Machine-learning estimates, not calculations

NbAs(101) covered by Ti2Se(010) | estimated r2SCAN+rVV10 | work of separation 3.45 J/m²
GeO2(0001) (quartz structure) covered by Sb(0001) | estimated r2SCAN+rVV10 (remark: this method failed a lab check: a work of adhesion's change between two substrates) | work of separation 0.27 J/m²
ThNi2(10-10) covered by rock-salt NbN(100) | estimated r2SCAN+rVV10 | work of separation 2.9 J/m²
LaCuOSe(102) covered by Ag(100) | estimated r2SCAN+rVV10 (remark: this method failed a lab check: work of separation) | work of separation 1 J/m²
SrGa4O7(100) covered by CuAu(101) | estimated r2SCAN+rVV10 (remark: this method failed a lab check: work of separation) | work of separation 1.67 J/m²
Rb2O(110) covered by ZnAl2S4(100) | estimated r2SCAN+rVV10 | work of separation 1.17 J/m²
Pd13Te3(100) covered by NbPd3(001) | estimated r2SCAN+rVV10 | work of separation 4.29 J/m²
WSi2(101) covered by Ac(100) | estimated r2SCAN+rVV10 | work of separation 2.53 J/m²
SrHfO3(001) covered by Zr5Al3C(10-10) | estimated r2SCAN+rVV10 (remark: this method failed a lab check: work of separation) | work of separation 1.8 J/m²
AlP(110) covered by PtSn(10-11) | estimated r2SCAN+rVV10 (remark: this method failed a lab check: work of separation) | work of separation 1.65 J/m²
BaNb4O6(001) covered by VB(111) | estimated r2SCAN+rVV10 | work of separation 1.99 J/m²
F-43m BAs(111)A on Pnma CaH2(001) | estimated r2SCAN+rVV10 | work of separation 2.09 J/m²
NbSe3(001) covered by Sc5Si3(10-10) | estimated r2SCAN+rVV10 | work of separation 2.51 J/m²
WN(10-10) covered by ZrRh3(111) | estimated r2SCAN+rVV10 | work of separation 3 J/m²
SrHfO3(010) covered by NdSe(100) | estimated r2SCAN+rVV10 (remark: this method failed a lab check: work of separation) | work of separation 1.67 J/m²
Pb(110) covered by Zr3Al3C5(0001) | estimated r2SCAN+rVV10 | work of separation 1.5 J/m²
AgAlO2(10-10) covered by Hf(10-11) | estimated r2SCAN+rVV10 (remark: this method failed a lab check: work of separation) | work of separation 3.6 J/m²
Nb3Au(100) covered by PaN(100) | estimated r2SCAN+rVV10 | work of separation 2.75 J/m²
MgS(100) covered by zinc-blende BN(100) | estimated r2SCAN+rVV10 | work of separation 2.12 J/m²
LiF(100) covered by Ta(100) | estimated r2SCAN+rVV10 (remark: this method failed a lab check: work of separation) | work of separation 0.38 J/m²
KBr(100) covered by PtSn2(110) | estimated r2SCAN+rVV10 (remark: this method failed a lab check: work of separation) | work of separation 0.29 J/m²
tetragonal BaTiO3(110) covered by Na2Te(110) | estimated r2SCAN+rVV10 | work of separation 0.93 J/m²
CaWO4(112) (scheelite type) covered by Ca(111) | estimated r2SCAN+rVV10 (remark: this method failed a lab check: a work of adhesion's change between two substrates) | work of separation 1.21 J/m²
Sb2Te3(0001) covered by SrTl(111) | estimated r2SCAN+rVV10 (remark: this method failed a lab check: work of separation) | work of separation 1.03 J/m²
KBr(100) covered by TaSe3(001) | estimated r2SCAN+rVV10 (remark: this method failed a lab check: work of separation) | work of separation 0.24 J/m²
YScO3(001) covered by NbC(100) | estimated r2SCAN+rVV10 (remark: this method failed a lab check: work of separation) | work of separation 1.87 J/m²
CuZn(110) on ThO2(110) (fluorite structure) | estimated r2SCAN+rVV10 (remark: this method failed a lab check: a work of adhesion's change between two substrates) | work of separation 1.02 J/m²
TiAl(101) on TiSi(110) (FeB structure) | estimated r2SCAN+rVV10 (remark: this method has passed no lab check, and failed one on pairs that react) | work of separation 3.04 J/m²
BeO(11−20) (wurtzite type) covered by CuPd(110) | estimated r2SCAN+rVV10 (remark: this method failed a lab check: a work of adhesion's change between two substrates) | work of separation 0.88 J/m²
RbYS2(10-14) covered by FePd(101) | estimated r2SCAN+rVV10 (remark: this method failed a lab check: work of separation) | work of separation 1.02 J/m²
Fm-3m ThGe(100) on I41/amd TbVO4(110) | estimated r2SCAN+rVV10 (remark: this method failed a lab check: work of separation) | work of separation 1.27 J/m²
CdTe(110) covered by Ag2O(110) | estimated r2SCAN+rVV10 | work of separation 1.24 J/m²